# Approximate values from a learned model for materials that may not exist (not simulated directly)

[ML-r²SCAN+rVV10] V(110)/VN(110) (rock salt structure) stack (remark: this method failed a lab check): work of separation = 5.16 J/m²
[ML-r²SCAN+rVV10] CuAu(101)/S-terminated Ti₂SC(0001) (211 MAX structure) stack (remark: this method failed a lab check): work of separation = 1.58 J/m²
[ML-r²SCAN+rVV10] Ta(110)/VB(111) (CrB structure) stack (remark: this method failed a lab check): work of separation = 5.34 J/m²
[ML-r²SCAN+rVV10] Rh(111) on PbWO4(001) (scheelite structure) (remark: this method failed a lab check): work of separation = 0.98 J/m²
[ML-r²SCAN+rVV10] Li(110)/WO₃(1̄01) (monoclinic tungsten trioxide structure) stack (remark: this method failed a lab check): work of separation = 2.63 J/m²
[ML-r²SCAN+rVV10] Zn(0001) on Mo2B(101) (CuAl2 structure) (remark: this method failed a lab check): work of separation = 3.14 J/m²
[ML-r²SCAN+rVV10] Rh(001) on VN(001) (rock salt structure) (remark: this method failed a lab check): work of separation = 3.03 J/m²
[ML-r²SCAN+rVV10] TiAl(101)/TaN-terminated Ta₂N(1̄21̄1) (ε-Fe2N structure) stack (remark: this method failed a lab check): work of separation = 3.80 J/m²
[ML-r²SCAN+rVV10] Cd(0001)/ZrSi(210) (FeB structure) stack (remark: this method failed a lab check): work of separation = 1.47 J/m²
[ML-r²SCAN+rVV10] Nb(110)/W-terminated WC(0001) (tungsten carbide structure) stack (remark: this method failed a lab check): work of separation = 5.22 J/m²
[ML-r²SCAN+rVV10] Cd(0001)/CaZrO₃(001) (orthorhombic perovskite structure) stack (remark: this method failed a lab check): work of separation = 0.62 J/m²
[ML-r²SCAN+rVV10] Rh(111)/WC-terminated W₂C(110) (ζ-Fe2N structure) stack (remark: this method failed a lab check): work of separation = 4.89 J/m²
[ML-r²SCAN+rVV10] Co(0001) on CaO(001) (rock salt structure) (remark: this method failed a lab check): work of separation = 0.98 J/m²
[ML-r²SCAN+rVV10] Na(110) on CaMoO4(112) (scheelite structure) (remark: this method failed a lab check): work of separation = 0.75 J/m²
[ML-r²SCAN+rVV10] Ru(0001)/TaN-terminated Ta₂N(101̄1) (ε-Fe2N structure) stack (remark: this method failed a lab check): work of separation = 3.71 J/m²
[ML-r²SCAN+rVV10] Ni(111)/MoB(112) (α-MoB structure) stack (remark: this method failed a lab check): work of separation = 4.51 J/m²
[ML-r²SCAN+rVV10] Sn(100) on ScB2(10−11) (aluminium diboride structure) (remark: this method failed a lab check): work of separation = 1.84 J/m²
[ML-r²SCAN+rVV10] Ti(0001) on V2C(111) (ζ-Fe2N structure) (remark: this method failed a lab check): work of separation = 4.67 J/m²
[ML-r²SCAN+rVV10] K(110)/Na₂O(111) (antifluorite structure) stack (remark: this method failed a lab check): work of separation = 0.19 J/m²
[ML-r²SCAN+rVV10] Pd(001) on ZnTiO3(10−14) (ilmenite structure) (remark: this method failed a lab check): work of separation = 1.27 J/m²
[ML-r²SCAN+rVV10] AgMg(110)/BeAl₂O₄(101) (olivine structure) stack (remark: this method failed a lab check): work of separation = 1.34 J/m²
[ML-r²SCAN+rVV10] Bi(0001)/RuB₂(110) (ruthenium diboride structure) stack (remark: this method failed a lab check): work of separation = 1.12 J/m²
[ML-r²SCAN+rVV10] Ta(110)/LaAlO₃(101̄0) (rhombohedral perovskite structure) stack (remark: this method failed a lab check): work of separation = 1.84 J/m²
[ML-r²SCAN+rVV10] Re(0001)/LaGaO₃(010) (orthorhombic perovskite structure) stack (remark: this method failed a lab check): work of separation = 2.50 J/m²